Estimates, from a fitted model

For each compound: ML-estimated linear thermal expansion coefficient [10⁻⁶/K]; ML-estimated Debye temperature Θ_D [K]
Al6Si 20.6 409
Mn₀.₁₄Zn₀.₈₆O 4.6 406
KGaCaF₆ 17.1 353
Ag2ZnSe5 13.9 179
MnH₂SnO₄ 11.0 450
Ba₃Mn₂PbO₆ 12.8 288
CaEu₂O₄ 10.2 382
NaScH₄C₄O₁₀ 20.0 388